According to ML-r²SCAN, La₆IrZn (I4/mmm) has an imaginary part of the dielectric function at 633 nm of 22.